Task: estimate the ML-r2SCAN result for Sr and Al on each other's sites in Sr2AlSbO5 (space group Pna21) (charge: 0).
Answer: energy to exchange two nearby atoms 3.3 eV

Q: What does ML-r2SCAN give for a neutral boron vacancy defect in tetragonal Mn5SiB2 (space group I4/mcm) (boron chemical potential at its upper limit)?
A: The defect formation energy is 2.0 eV.

Q: What does ML-HSE06 with spin–orbit coupling give for Al0.5625Ga0.4375As0.9375Sb0.0625/Hg0.0625Cd0.9375Se on InP(001) (remark: this method failed a lab check)?
A: The electron barrier from the first layer into the second is -1.0 eV.

Task: estimate the ML-r2SCAN+rVV10 result for triclinic Ni5Tc5H12F18 (space group P-1).
Answer: shear modulus 27 GPa

Task: estimate the ML-r2SCAN+rVV10 result for melt-quenched amorphous phosphorus pentoxide (remark: a learned potential made the glass).
Answer: formation energy -2.2 eV/atom

Q: What does ML-PBEsol+U give for Zn3V2O8 (space group C2/c)?
A: The static permittivity is 11.

Task: estimate the ML-r2SCAN result for a pair of Fe_Sb and Sb_Fe antisite defects in cubic Fe6Y12Sb (space group Im-3) (charge: 0).
Answer: energy to exchange two nearby atoms 1.2 eV

Q: What does ML-r2SCAN+rVV10 with HSE06 band edges give for interstitial chlorine in monoclinic POCl3 (space group P2_1/c) (remark: further charges may be stable)?
A: The transition level above valence band (0/-1) is 2.6 eV.